Estimates, from a fitted model

For each compound: ML-estimated band gap [electronvolts]; ML-estimated zero-frequency dielectric constant; ML-estimated thermal conductivity [W/(cm K)]
Co0.97Sr0.03O: 2.72 15.2 0.075
Mg0.42Mn0.58SiN2 (Pna21, #33): 3.68 10.5 0.109
SmCu0.7Tl0.3S2: 1.97 19.1 0.0083
Ag3Yb2Na4CsSe7: 1.45 12.5 0.0079
Ca0.1Mg0.9S: 4.86 14.6 0.0400
H5PbC2OIN6: 2.82 8.8 0.0117
FeBr0.01Cl2.99: 2.22 6.9 0.0203
KBe4PO7: 7.66 6.1 0.0357
W10Bi6O39: 3.01 31.8 0.0172
KFeC6F3O3: 3.51 3.86 0.0246
Rb2ZnTe8Ge3: 1.08 10.9 0.0064
SiPbN2: 2.54 27.4 0.059
Er0.667Yb0.667Lu0.667Ge0.08Si1.92O7 (C2/m, #12): 4.20 9.3 0.0428
AgTbI4: 2.95 8.6 0.00416
Bi2EuCa2: 0.59 16.7 0.0239
BaCeAgS3: 2.10 15.0 0.0092
Sr2CaMo0.3W0.7O6: 3.14 19.0 0.0226
Zn0.45O0.7Ga0.55P0.3: 2.60 10.3 0.060
Cs0.69Rb0.31SnI3: 1.36 24.3 0.00293
Tl1.93Zn0.98Si1.03O0.08S3.92: 2.64 20.9 0.0055
LiGdS2: 3.37 17.2 0.0215
Cu2Zn0.8Cd0.2SnS4: 1.47 10.7 0.0335
Li0.9Zn0.33Ge1.67Ga0.1N3: 3.58 9.3 0.135
V2Mn4Mg7O20: 2.13 11.3 0.0346
Sn2Sb2Te4Se: 0.51 133 0.00479
C7Te2N2F5: 2.61 4.88 0.0200
As2Cd2Na6P2Sr: 1.21 15.3 0.0117
Sb2Te1.1Se1.9: 0.38 164 0.0091
TlCoCl2.25Br0.75: 3.05 8.8 0.0070
AlInCu2Se4: 1.65 10.0 0.0264
BiSbYO4Br: 2.19 24.1 0.0154
SnAlKS4: 2.92 8.2 0.0131